Estimates for ideal, clean interfaces

1. film of PtSe₂(0001) (P-3m1) on HoHg(110) (Pm-3m): ML-predicted r2SCAN+rVV10 work of interfacial separation 1.68 J/m^2
2. film of NaInSe₂(10-14) (R-3m) on BeSe(100) (F-43m): ML-predicted r2SCAN+rVV10 work of interfacial separation 0.62 J/m^2
3. Pm-3m ScPt(110) on I4/mmm TaNi2(112): ML-predicted r2SCAN+rVV10 work of interfacial separation 3.45 J/m^2
4. α-cristobalite-structured SiO₂(111)–Y(0001) interface: ML-predicted r2SCAN+rVV10 (remark: this method failed a lab check: a work of adhesion's change between two substrates) work of separation (WoS) 2.09 J/m^2
5. film of AuSn(10-10) (P6₃/mmc) on AlP(100) (F-43m): ML-predicted r2SCAN+rVV10 (remark: this method failed a lab check: work of separation) work of interfacial separation 1.54 J/m^2
6. film of Co₂MnSi(211) (Fm-3m) on Ta₂Ni(211) (I4/mcm): ML-predicted r2SCAN+rVV10 work of interfacial separation 4.88 J/m^2
7. film of AlGaN₂(010) (Pmc2₁) [wurtzite (10-10)] on ScVO₄(100) (I4₁/amd): ML-predicted r2SCAN+rVV10 work of interfacial separation 0.75 J/m^2
8. film of Co₂FeSi(100) (Fm-3m) on RbCaF₃(100) (Pm-3m): ML-predicted r2SCAN+rVV10 (remark: this method failed a lab check: work of separation) work of interfacial separation 0.91 J/m^2
9. film of Ag(111) (Fm-3m) on TiAl(101) (P4/mmm): ML-predicted r2SCAN+rVV10 work of interfacial separation 2.79 J/m^2
10. film of InSe(0001) (R3m) on InF₃(10-11) (R-3c): ML-predicted r2SCAN+rVV10 work of interfacial separation 0.27 J/m^2
11. film of MoGe₂(100) (Pnma) on NiTiO₃(0001) (R-3): ML-predicted r2SCAN+rVV10 (remark: this method failed a lab check: work of separation) work of interfacial separation 1.21 J/m^2
12. P63mc Ru7B3(0001) on P-3m1 HfSe2(0001): ML-predicted r2SCAN+rVV10 (remark: this method failed a lab check: work of separation) work of interfacial separation 1.64 J/m^2
13. film of LaCuO₃(01-12) (R-3c) on Zr₃Ge(100) (P4₂/n): ML-predicted r2SCAN+rVV10 work of interfacial separation 8.1 J/m^2
14. P63/mmc Hf2S(0001) on R-3m CdCl2(0001): ML-predicted r2SCAN+rVV10 (remark: this method failed a lab check: work of separation) work of interfacial separation 1.68 J/m^2
15. Pm-3n V3Si(110) on I41/a ZrGeO4(001): ML-predicted r2SCAN+rVV10 (remark: this method failed a lab check: work of separation) work of interfacial separation 2.63 J/m^2
16. film of CsBr(100) (Pm-3m) on CdS(100) (F-43m): ML-predicted r2SCAN+rVV10 work of interfacial separation 1.09 J/m^2
17. film of CsHgF₃(110) (Pm-3m) on Rb₂Se(110) (Fm-3m): ML-predicted r2SCAN+rVV10 work of interfacial separation 0.82 J/m^2
18. film of RhSi(111) (P2₁3) on Ti₃Al(0001) (P6₃/mmc): ML-predicted r2SCAN+rVV10 work of interfacial separation 4.45 J/m^2
19. film of YSi₂(001) (I4₁/amd) on LaRh₂(110) (Fd-3m): ML-predicted r2SCAN+rVV10 work of interfacial separation 3.7 J/m^2
20. film of Bi₂O₂Te(112) (I4/mmm) on PbS(111) (Fm-3m): ML-predicted r2SCAN+rVV10 work of interfacial separation 0.49 J/m^2
21. film of SiTe₂(10-10) (P-3m1) on NiSb(0001) (P6₃/mmc): ML-predicted r2SCAN+rVV10 work of interfacial separation 2.39 J/m^2
22. film of Mo₂B(001) (I4/mcm) on Zr₃Te(100) (I-4): ML-predicted r2SCAN+rVV10 work of interfacial separation 3.77 J/m^2
23. P4/mcc NbTe4(110) on R-3m Ba2PCl(10-14): ML-predicted r2SCAN+rVV10 (remark: this method failed a lab check: work of separation) work of interfacial separation 0.63 J/m^2
24. film of ScPt₃(110) (Pm-3m) on TmIn₃(110) (Pm-3m): ML-predicted r2SCAN+rVV10 work of interfacial separation 3.7 J/m^2